A machine-learned model estimated all of the following values to approximate the stated functional; they are not calculations or measurements. Some random noise has been added.

The short answer is that the ML-predicted r2SCAN interface segregation energy (referenced to the dopant inside the semiconductor, negative if the best interface site attracts it) for interstitial vanadium at the buried interface of TaC-covered Si(001) (remark: an idealized interface) is -2.75 eV.
With the ML-predicted r2SCAN functional, the energy of segregation (dopant at the optimal interface site minus dopant in the semiconductor) for the F interstitial at the interface of Si(111) with an overlayer of Pt (remark: an idealized interface) works out to -1.3 eV.
For germanium with the Li_i defect sitting right next to an interstitial Nb atom, the binding energy (drop in energy from two distant neutral defects to one neutral pair) expected from ML-predicted HSE06 is 1.1 eV.
[ML-predicted r2SCAN] The relaxed work of adhesion for W(110) on HfO2(110) (polar orthorhombic hafnia structure) with 8.9e14 atoms/cm² of O where the two meet (remark: not checked against measurements) is 1.2 J/m².
The ML-predicted HSE06 number for the binding energy (drop in energy from two distant neutral defects to one neutral pair) of an added Ta atom on top of the layer adjacent to Sb at a site normally held by W in monolayer WS2 is about 5.4 eV.
ML-predicted HSE06 | an extra W atom between lattice sites trapped by the vacancy-centred Ga2V cluster in silicon | interstitial detachment energy (cost of moving the added interstitial far from the cluster, all species neutral) | 2.3 eV
Question: For BaGe (relaxed from COD 2311050) on Si(001) with an interstitial S atom at the interface (remark: an idealized interface), what is the dopant segregation energy (positive if the dopant prefers the semiconductor interior to every interface site) in ML-predicted r2SCAN? Answer: -4.0 eV.
The ML-predicted HSE06 data give the pair binding energy (neutral charge states, negative if unbound) for the nearest-neighbour configuration of Be occupying one W site and one Au atom in an interstitial position in WSe2 (P63/mmc) as about 1.7 eV.
For reference, the ML-predicted HSE06 neutral-pair binding energy for the Zr interstitial paired with Cl at a site normally held by Si at nearest-neighbour distance in Si (Fd-3m) is 1.98 eV.
Next is Ta(110)/HfO2(101) (tetragonal zirconia structure) with B at an areal density of 5.9 nm^-2 between film and substrate (remark: not checked against measurements), where ML-predicted r2SCAN puts the interfacial work of separation (both surfaces relaxed, impurity retained by the one that binds it more strongly) at 2.0 J/m2.
Property: interface segregation energy; system: a single S atom replacing Si at the interface of Si(110) with an overlayer of Ta (bcc) (remark: an idealized interface); ML-predicted r2SCAN value: -1.9 eV.
Evaluating the pair dissociation energy (energy needed to split the neutral pair into isolated neutral defects) for the first-neighbour pair formed by Cl substituting for Sb and Cr at an interstitial site in GaSb with ML-predicted HSE06 gives about 1.0 eV.
